Surrogate-model predictions for known or invented materials:

When ordered MgBi2Se1.6S2.4 (#227) is calculated with ML-r²SCAN, the r²SCAN bandgap excluding SOC is 1.3 eV.
When C7H14ClPS2Ge (P-1) is calculated with ML-r²SCAN, the r²SCAN bandgap excluding SOC is 3.6 eV.
When SrHgHf2O6 (#63) is calculated with ML-r²SCAN, the r²SCAN bandgap excluding SOC is 2.7 eV.
When Li4IBr2Cl (Pmn21) is calculated with ML-r²SCAN, the r²SCAN bandgap excluding SOC is 5.4 eV.
When ordered Ba2YAl0.5Ga0.5Te5 (#194) is calculated with ML-r²SCAN, the r²SCAN bandgap excluding SOC is 0.9 eV.
When BaSrOsO6 (P312) is calculated with ML-r²SCAN, the r²SCAN bandgap excluding SOC is 1.5 eV.
When LaHF4 (#63) is calculated with ML-r²SCAN, the r²SCAN bandgap excluding SOC is 7.6 eV.
When LaSbS3 (Pnma) is calculated with ML-r²SCAN, the r²SCAN bandgap excluding SOC is 1.4 eV.
We ran ML-r²SCAN on LiTaTe3 (#62) and found that its r²SCAN bandgap excluding SOC is 0.2 eV.
When CaAgPdAuF8 (#2) is calculated with ML-r²SCAN, the r²SCAN bandgap excluding SOC is 1.0 eV.
We ran ML-r²SCAN on Bi5Sb5P12O48 (P63) and found that its r²SCAN bandgap excluding SOC is 3.7 eV.
We ran ML-r²SCAN on Ca2(SO3)(SO4) (#2) and found that its r²SCAN bandgap excluding SOC is 5.4 eV.